Within ML-r2SCAN, Rh3 Si2 V5 (Ibam) is found to have a net magnetization of 0.000 μB/atom.
Within ML-r2SCAN, Nb1 Np3 S8 V1 (R3m) is found to have a net magnetization of 0.735 μB/atom.
Within ML-r2SCAN, Au1 Na4 Pt1 (P6<sub>3</sub>/mmc) is found to have a net magnetization of 0.000 μB/atom.
Cu3 Ni1 V4 (Immm) was studied in ML-r2SCAN, where its net magnetization equals 0.000 μB/atom.
Ir3 Sc4 Tl2 (Cmmm) was studied in ML-r2SCAN, where its net magnetization equals 0.000 μB/atom.
Within ML-r2SCAN, Bi1 Ga2 Ir1 O8 (Cmmm) is found to have a net magnetization of 0.000 μB/atom.
Within ML-r2SCAN+rVV10, Al3 Cd1 F12 N1 O2 (R-3m) is found to have a net magnetization of 0.000 μB/atom.
Hg3Zn7F20 (P2/m) was studied in ML-r2SCAN, where its net magnetization equals 0.000 μB/atom.
Within ML-r2SCAN, In3 Mn1 O12 Ta4 (R-3m) is found to have a net magnetization of 0.016 μB/atom.
Br1 H1 (I4<sub>1</sub>/acd) was studied in ML-rev-vdW-DF2, where its net magnetization equals 0.000 μB/atom.
Within ML-r2SCAN, B12 Fe5 N12 Se5 (P-1) is found to have a net magnetization of 0.000 μB/atom.
Al1 Ba1 Nb1 O6 Sr1 (F-43m) was studied in ML-r2SCAN, where its net magnetization equals 0.000 μB/atom.